Estimated by a model fitted to DFT

formula & space group & system & method & result \\
\hline
tetragonal O3SrTi & - & Re_Ti–Cu_i complex & ML-hybrid DFT (HSE06) & pairing energy for Re_Ti^{•••} + Cu_i^{•} ⇌ (Re_Ti-Cu_i)^{••••} (energy cost of separating the pair) 0.11 eV \\
cubic BN & #216 & C_B–Fe_B complex & estimated hybrid DFT (HSE06) & pairing energy for Fermi level at the valence band maximum (energy cost of separating the pair) -0.56 eV \\
monoclinic HfO2 & #14 & Cd_Hf–N_O complex & surrogate hybrid DFT (HSE06) & pairing energy for Cd_Hf^{×} + N_O^{•••••} ⇌ (Cd_Hf-N_O)^{•••••} (energy cost of separating the pair) 1.95 eV \\
wurtzite GaN & - & Al_Ga–P_Ga complex & ML-hybrid DFT (HSE06) & pairing energy for Al_Ga^{×} + P_Ga^{••} ⇌ (Al_Ga-P_Ga)^{••} (energy cost of separating the pair) -0.03 eV \\
CaF2 & Fm-3m & vacancy of F next to interstitial Cl & ML-estimated hybrid DFT (HSE06) & pairing energy for V_F^{•} + Cl_i^{×} ⇌ (V_F-Cl_i)^{•} (energy cost of separating the pair) 0.72 eV \\
C & Fd-3m & As on C's site next to interstitial N & surrogate hybrid DFT (HSE06) & pairing energy for As_C^{•} + N_i^{•} ⇌ (As_C-N_i)^{••} (energy cost of separating the pair) -0.88 eV \\
4H-CSi & - & S_C–Li_i complex & ML-hybrid DFT (HSE06) & pairing energy for neutral defects (energy cost of separating the pair) 1.13 eV \\
hexagonal La2O3 & P-3m1 & W on La's site next to a vacancy of O & ML-predicted hybrid DFT (HSE06) & pairing energy for W_La^{•} + V_O^{×} ⇌ (W_La-V_O)^{•} (energy cost of separating the pair) 0.67 eV \\
bixbyite In2O3 & #206 & Zn_In–V_O complex & estimated hybrid DFT (HSE06) & pairing energy for Zn_In^{×} + V_O^{••} ⇌ (Zn_In-V_O)^{••} (energy cost of separating the pair) 0.85 eV \\
β-Ga2O3 & - & F_O–Cr_i complex & ML-predicted hybrid DFT (HSE06) & pairing energy for Fermi level at the host's own trapped hole's level (energy cost of separating the pair) -1.11 eV \\
monoclinic hafnium zirconium oxide HfZrO4 & #7 & Re_Hf–K_i complex, long-range-ordered alloy & ML-predicted hybrid DFT (HSE06) & pairing energy for Re_Hf^{×} + K_i^{•} ⇌ (Re_Hf-K_i)^{•} (energy cost of separating the pair) 0.21 eV \\
wurtzite ZnO & P63mc & interstitial H next to interstitial Zn & surrogate hybrid DFT (HSE06) & pairing energy for H_i^{•} + Zn_i^{••} ⇌ (H_i-Zn_i)^{•••} (energy cost of separating the pair) -0.88 eV \\